Cu (100)–Bi2Se3 monolayer interface by ML-r²SCAN+rVV10 => work per unit area to rigidly separate the interface 1.52 J/m2
Ru (10-11)–h-BN monolayer interface by ML-r²SCAN+rVV10 => work per unit area to rigidly separate the interface 0.66 J/m2
HfSiS–arsenene monolayer interface by ML-r²SCAN+rVV10 => work per unit area to rigidly separate the interface 0.27 J/m2
monolayer arsenene on VTe2 by ML-r²SCAN+rVV10 => work per unit area to rigidly separate the interface 0.26 J/m2
RhTe2–phosphorene monolayer interface by ML-r²SCAN+rVV10 => work per unit area to rigidly separate the interface 0.34 J/m2
V (110)–ZrS2 monolayer interface by ML-r²SCAN+rVV10 => work per unit area to rigidly separate the interface 3.41 J/m2
monolayer SnS on PtTe2 by ML-r²SCAN+rVV10 => work per unit area to rigidly separate the interface 0.36 J/m2
monolayer WS2 on Cr(110) by ML-r²SCAN+rVV10 => work per unit area to rigidly separate the interface 1.73 J/m2
Ru (10-11)–SnS monolayer interface by ML-r²SCAN+rVV10 => work per unit area to rigidly separate the interface 3.18 J/m2
Ni (100)–phosphorene monolayer interface by ML-r²SCAN+rVV10 => work per unit area to rigidly separate the interface 4.22 J/m2
monolayer ZrS2 on NbC(100) by ML-r²SCAN+rVV10 => work per unit area to rigidly separate the interface 1.06 J/m2
monolayer MoSi2N4 on Cu(100) by ML-r²SCAN+rVV10 => work per unit area to rigidly separate the interface 0.50 J/m2